Values estimated by a neural network for known or invented materials (not simulated directly).

When Ba3SrInBr9Cl2 (P1) is calculated with ML-HSE06, the predicted E_gap is 4.00 eV.
We ran ML-r2SCAN on Ti5As3 (P63/mcm) and found that its free-carrier plasma frequency is 2.40 eV.